Estimates, from a fitted model

For each compound: ML-estimated volume per atom [Å^3]; ML-estimated Debye temperature [K]; ML-estimated thermal conductivity k [W m⁻¹ K⁻¹]; ML-estimated CTE [10⁻⁶/K]
O2 Rb1 Tb1 (R-3m), 17.31 349 3.2 12.5
As1 O2 Si1, 17.32 315 8 13.9
Se3 Sn1 Sr1, 27.3 206 0.69 15.7
Cr1 La3 Ni1 S7, 21.3 290 1.1 12.5
Na1 Pd2, 17.42 273 51 16.5
CrIr8, 13.96 414 78 7.4
Ce4 Nd2 Rh9 Si15, 16.95 374 4.4 10.5
Bi2 Na3 Pr1, 29.4 195 1.3 23.9
Eu4 K2 Nb2 O13 Rb2, 15.98 336 2.6 11.4
Mn₂.₈Cr₀.₂PN, 11.32 482 6.2 14.1
H8 Li1 O8 Si2, 9.15 450 1.3 23.5
F1 Mn1 P1 Sr1, 18.63 333 4.7 15.8
Fe2 P3 Pb1 (Pm), 16.07 355 4.6 11.9
Rb7InCo2Se7, 33.6 155 0.66 26.5
Cr1 H1 Nd1 O5, 12.65 354 2.1 12.8
Cs2Te2S3O14, 16.32 214 1.1 25.5
Ag3 N4 O2 Re1 V4 (P-1), 11.46 381 2.7 10.3
Ag1 O12 Ti2 V3, 13.50 430 1.9 4.5
Li₀.₀₅Ni₀.₉₅O, 9.09 602 19 11.5
Fe2 Mn1 S5, 17.01 375 4.0 12.5
Nd₂Ge₂.₅Al₀.₁₈O₃.₈₂P₃.₅, 18.32 355 2.5 9.3
Cl11 Ga3 Rb1 V1 (Pnma), 27.6 168 0.79 23.3
LuSn2, 24.9 231 24 14.9
strontium hexahydroxozincate, 10.12 385 2.2 16.3